Values estimated by a neural network

formula & method & free energy of solute segregation to grain boundaries [eV] \\
\hline
H impurity in Ag at T = 850 K & ML-r2SCAN meta-GGA & 0.01 \\
S in Ti at 900 K & ML-r2SCAN meta-GGA & -0.47 \\
Y in Mo at 650 K & ML-r2SCAN meta-GGA & -1.43 \\
Ti impurity in Cu at T = 800 K & ML-r2SCAN meta-GGA & -0.42 \\
P impurity in Ti at T = 800 K & ML-r2SCAN meta-GGA & -0.66 \\
Sb impurity in Ag at T = 550 K & ML-r2SCAN meta-GGA & -0.17 \\
B impurity in W at T = 850 K & ML-r2SCAN meta-GGA & -3.39 \\
Pb impurity in Pd at T = 800 K & ML-r2SCAN meta-GGA & -0.32 \\
Te impurity in Ta at T = 900 K & ML-r2SCAN meta-GGA & -0.92 \\
Hg in Ag at 400 K & ML-r2SCAN meta-GGA & -0.15 \\
B impurity in Ta at T = 500 K & ML-r2SCAN meta-GGA & -2.65 \\
H impurity in Ag at T = 700 K & ML-r2SCAN meta-GGA & 0.01 \\
Bi impurity in Mo at T = 800 K & ML-r2SCAN meta-GGA & -1.61 \\
As impurity in Rh at T = 550 K & ML-r2SCAN meta-GGA & -0.88 \\
S impurity in Pt at T = 450 K & ML-r2SCAN meta-GGA & -1.27 \\
Ge dissolved in Co (hcp) at 650 K & ML-r2SCAN meta-GGA & -0.28 \\